compound	symmetry	theory	elastic modulus c13 [GPa]
NSn6V10	P-31m	ML-r2SCAN meta-GGA	47
La3Sc	Pmmn	ML-r2SCAN meta-GGA	14
KNaO5TaY	P4/nmm	ML-r2SCAN meta-GGA	54
Pt4Si3Sr2Zn	P-4m2	ML-r2SCAN meta-GGA	113
AgNiPt6	P4/mmm	ML-r2SCAN meta-GGA	195
Zr6MoSb2	P-62m	ML-r2SCAN meta-GGA	86
NiS4Ta2Te2	Pm	ML-r2SCAN+rVV10	15
O19Rb8Ta6	I4/m	ML-r2SCAN meta-GGA	27
Al2GeTi6	R-3	ML-r2SCAN meta-GGA	65
Co2SrZn2	P4/nmm	ML-r2SCAN meta-GGA	51
GaHfTaO6	C2/m	ML-r2SCAN meta-GGA	153
AlBeLa2Nb2	P-42m	ML-r2SCAN meta-GGA	44
Fe2Co5Ni5As2	P-3m1	ML-r2SCAN meta-GGA	97
AuHf3Ni2	P4/mmm	ML-r2SCAN meta-GGA	131
C2O6SnTi	R-3	ML-r2SCAN meta-GGA	39
Ga3Ge2La3Mn	Amm2	ML-r2SCAN meta-GGA	47
SnY2	Pnma	ML-r2SCAN meta-GGA	34
CrInO6Sr3	R-3c	ML-r2SCAN+U	64
Rh3SrZn2	P6/mmm	ML-r2SCAN meta-GGA	95
In2SnBi	Pmmn	ML-r2SCAN+rVV10	39
At2OTa	C2/m	ML-r2SCAN meta-GGA	12
As2CrF2MgMnO8	P-1	ML-r2SCAN+U	69
AsO5P	P212121	ML-r2SCAN meta-GGA	74
Be2TaWO6	P21/c	ML-r2SCAN+U	156
Pt3Sb3Sn4Zr2	P4/mmm	ML-r2SCAN meta-GGA	75
Ca6IrSr	C2/c	ML-r2SCAN meta-GGA	11
Ag10Ca7MgSc2	P-3m1	ML-r2SCAN meta-GGA	35
BaPt5Sc4	P4/mmm	ML-r2SCAN meta-GGA	83
Mg4CuAu3	R-3m	ML-r2SCAN meta-GGA	50
AlHg3Zr5	P-6m2	ML-r2SCAN meta-GGA	68
Ge4La2Rh3Sc	P-4m2	ML-r2SCAN meta-GGA	99
CdO12Sr2Y6	P-6	ML-r2SCAN meta-GGA	80